amorphous ZnO-TiO2-Ta2O5-La2O3 (38.8 mol% TiO2, 14.5 mol% Ta2O5 and 6.7 mol% La2O3, balance ZnO) was studied in ML-r2SCAN+rVV10 (remark: a learned potential made the glass), where its formation energy per atom equals -2.88 eV per atom.